Surrogate-model predictions

Pm-3n V3Ge(100) on P63/mmc GaSe(0001) was studied in ML-estimated r2SCAN+rVV10 (remark: this method failed a lab check: work of separation), where its W$_{sep}$ equals 1.29 J m⁻².
the tetragonal FePd (001)/cubic Cu$_{3}$Au (100) interface was studied in ML-estimated r2SCAN+rVV10, where its W$_{sep}$ equals 4.53 J m⁻².
Within ML-estimated r2SCAN+rVV10, the orthorhombic Cr$_{3}$C$_{2}$ (001)/orthorhombic CaZrO$_{3}$ (010) interface (remark: this method failed a lab check: work of separation) is found to have a W$_{sep}$ of 2.24 J m⁻².
Within ML-estimated r2SCAN+rVV10, P42/mnm IrO2(100) on P4/mbm Ta3B2(110) is found to have a W$_{sep}$ of 5.78 J m⁻².